ML estimates for real and hypothetical materials

With ML-r²SCAN, we obtain for B1 N3 Sr3 [C2/m, #12] a formation energy of -1.07 eV per atom.
Calculations on the (10-1) surface plane of I2 K2 Np2 O15 Sr5 V2 [C2/m, #12] (from the bulk band edges) with ML-HSE yield an ionization energy of 5.00 eV.